# Properties predicted by machine learning for materials that may not exist (not simulated directly)

Task: estimate the ML-DFT (r2SCAN) result for the (113) surface of tetragonal InAuCoSr₂ (No. 123).
Answer: work function 2.9 eV